Surrogate-model predictions

estimated r²SCAN+rVV10 gives PtIn$_2$(111) (Fm$\bar{3}$m) grown on ZrB$_{12}$(111) (Fm$\bar{3}$m) a work of separation W$_{sep}$ of 2.09 J m-2. estimated r²SCAN+rVV10 gives MgCu$_2$(110) (Fd$\bar{3}$m) grown on Ca$_3$SnO(110) (Pm$\bar{3}$m) (remark: this method failed a lab check: work of separation) a work of separation W$_{sep}$ of 1.83 J m-2. estimated r²SCAN+rVV10 predicts that RuO$_2$(100) (P4$_2$/mnm) grown on MgCu$_2$(111) (Fd$\bar{3}$m) has a work of separation W$_{sep}$ of 3.35 J m-2. estimated r²SCAN+rVV10 predicts that LaAlO$_3$(10$\bar{1}$4) (R$\bar{3}$c) grown on KMgF$_3$(110) (Pm$\bar{3}$m) has a work of separation W$_{sep}$ of 2.55 J m-2. estimated r²SCAN+rVV10 gives Fm-3m PtIn2(110) on I4/mmm Mn2Au(103) a work of separation W$_{sep}$ of 2.29 J m-2. estimated r²SCAN+rVV10 gives Ni$_3$N(10$\bar{1}$1) (P6$_3$22) grown on BaZrO$_3$(100) (Pm$\bar{3}$m) (remark: this method failed a lab check: work of separation) a work of separation W$_{sep}$ of 2.39 J m-2. estimated r²SCAN+rVV10 predicts that a Ce(001) coating on MgSiN$_2$(100) (remark: this method failed its lab check) has a work of separation W$_{sep}$ of 2.13 J m-2. estimated r²SCAN+rVV10 gives VP(10$\bar{1}$0) (P6$_3$/mmc) grown on NaCl(100) (Fm$\bar{3}$m) (remark: this method failed a lab check: work of separation) a work of separation W$_{sep}$ of 0.21 J m-2.